Estimated by a model fitted to DFT

| crystal | symmetry | case | theory | result |
|---|---|---|---|---|
| monoclinic HfO2 | P21/c | Lu_{Hf}–Fe_{Hf} | estimated HSE | E_bind (neutral defects, energy cost of separating the pair) 0.68 eV |
| 4H-SiC | - | O_{C}–Ge_{C} | ML-predicted HSE | E_bind ((Ge_{C}-O_{C})^0 formed from Ge_{C}^0 + O_{C}^0, energy cost of separating the pair) 0.92 eV |
| monoclinic ZrO2 | P21/c | P_{O}–Nb_{Zr} | ML-predicted HSE | E_bind ((Nb_{Zr}-P_{O})^6+ formed from Nb_{Zr}^+ + P_{O}^5+, energy cost of separating the pair) -0.46 eV |